Estimates for ideal, clean interfaces

Q: What does surrogate r2SCAN+rVV10 give for I4/m Ti5Se4(110) on Pbcn W2C(010)?
A: The ideal work of separation is 2.72 J/m2.

Task: estimate the surrogate r2SCAN+rVV10 result for Pnma IrSi(011) on R3m Sb2TeSe2(0001) (remark: this method failed a lab check: work of separation).
Answer: ideal work of separation 0.62 J/m2

Task: estimate the surrogate r2SCAN+rVV10 result for Ru(0001) on Sn-ended Ti2SnC(0001) (211 MAX structure) (remark: this method has passed no lab check, and failed one on pairs that react).
Answer: ideal work of separation 3.88 J/m2

Q: What does surrogate r2SCAN+rVV10 give for CuZn(110)/divanadium carbide (110) (remark: this method has passed no lab check, and failed one on pairs that react)?
A: The ideal work of separation is 3.28 J/m2.

Task: estimate the surrogate r2SCAN+rVV10 result for Fd-3m ZrMo2(110) on Pa-3 SrN2O6(110) (remark: this method failed a lab check: work of separation).
Answer: ideal work of separation 2.97 J/m2

Task: estimate the surrogate r2SCAN+rVV10 result for nickel(001)/B-terminated niobium diboride (0001) (remark: this method has passed no lab check, and failed one on pairs that react).
Answer: ideal work of separation 4.96 J/m2

Q: What does surrogate r2SCAN+rVV10 give for monoclinic Pt5Se4(001) on orthorhombic antimony trisulfide (100) (remark: this method failed a lab check: work of separation)?
A: The ideal work of separation is 0.45 J/m2.

Q: What does surrogate r2SCAN+rVV10 give for hexagonal magnesium(10-10) on tetragonal Ta2Ni(101)?
A: The ideal work of separation is 2.82 J/m2.

Task: estimate the surrogate r2SCAN+rVV10 result for cubic nickel(100) on trigonal zirconium ditelluride (0001).
Answer: ideal work of separation 1.61 J/m2

Q: What does surrogate r2SCAN+rVV10 give for cubic TmIn3(110) on cubic ScPt3(110)?
A: The ideal work of separation is 3.7 J/m2.

Task: estimate the surrogate r2SCAN+rVV10 result for cubic niobium(111) on orthorhombic silver copper sulfide (001) (remark: this method failed a lab check: work of separation).
Answer: ideal work of separation 3.56 J/m2

Task: estimate the surrogate r2SCAN+rVV10 result for Ga(010) on TaN-ended TaN(11−21) (ε-TaN structure) (remark: this method has passed no lab check, and failed one on pairs that react).
Answer: ideal work of separation 2.3 J/m2

Q: What does surrogate r2SCAN+rVV10 give for cubic iridium(111) on trigonal erbium oxyselenide (0001) (remark: this method failed a lab check: work of separation)?
A: The ideal work of separation is 1.56 J/m2.

Task: estimate the surrogate r2SCAN+rVV10 result for P21212 Pd7Se4(010) on Pm-3m MgPd(110).
Answer: ideal work of separation 2.13 J/m2

Task: estimate the surrogate r2SCAN+rVV10 result for cubic thorium mononitride (111) on hexagonal magnesium(0001).
Answer: ideal work of separation 1.72 J/m2

Q: What does surrogate r2SCAN+rVV10 give for cubic thorium monophosphide (100) on tetragonal TiGa3(001)?
A: The ideal work of separation is 1.98 J/m2.

Q: What does surrogate r2SCAN+rVV10 give for cubic SrHg(110) on cubic tantalum(110)?
A: The ideal work of separation is 2.06 J/m2.

Task: estimate the surrogate r2SCAN+rVV10 result for hexagonal osmium(0001) on orthorhombic platinum silicide (011).
Answer: ideal work of separation 3.64 J/m2

Task: estimate the surrogate r2SCAN+rVV10 result for CuPd(110)/rhodium silicide (001) (remark: this method has passed no lab check, and failed one on pairs that react).
Answer: ideal work of separation 3.16 J/m2

Task: estimate the surrogate r2SCAN+rVV10 result for hexagonal Zr5Al3C(10-10) on rhombohedral barium orthovanadate (01-12) (remark: this method failed a lab check: work of separation).
Answer: ideal work of separation 0.96 J/m2

Q: What does surrogate r2SCAN+rVV10 give for cubic Pd3Sn(111) on cubic platinum(100)?
A: The ideal work of separation is 3.56 J/m2.

Q: What does surrogate r2SCAN+rVV10 give for tetragonal cadmium germanium arsenide (101) on orthorhombic strontium zinc oxide (001)?
A: The ideal work of separation is 0.82 J/m2.

Task: estimate the surrogate r2SCAN+rVV10 result for hexagonal zirconium(0001) on hexagonal Ru2B3(10-10).
Answer: ideal work of separation 5.39 J/m2

Task: estimate the surrogate r2SCAN+rVV10 result for titanium(0001)/rutile-structured titanium dioxide (100) (remark: this method failed a lab check: a work of adhesion's change between two substrates).
Answer: ideal work of separation 3.29 J/m2